crystal  functional  rigid work of separation [J m-2]
monolayer phosphorene on Fe(110)  ML-r2SCAN+rVV10  3.9
1L-BiOI supported on TiSe2  ML-r2SCAN+rVV10  0.2
monolayer h-BN on ZrC(100)  ML-r2SCAN+rVV10  0.4
1L-PbI2 supported on TaN(100)  ML-r2SCAN+rVV10  1.7
1L-ZrNCl supported on ZrSiS  ML-r2SCAN+rVV10  0.2
monolayer MoSSe (S side down) on PdBi2  ML-r2SCAN+rVV10  0.4
1L-InSe supported on ZrC(100)  ML-r2SCAN+rVV10  0.5
1L-α-In2Se3 (octahedral In down) supported on Ti3C2Cl2  ML-r2SCAN+rVV10  0.3
1L-SnS2 supported on Ru(10-11)  ML-r2SCAN+rVV10  7.2
1L-MoTe2 supported on Pb(111)  ML-r2SCAN+rVV10  0.4
1L-MoSSe (S side down) supported on Au(111)  ML-r2SCAN+rVV10  0.6
monolayer GeS on Sn(101)  ML-r2SCAN+rVV10  0.5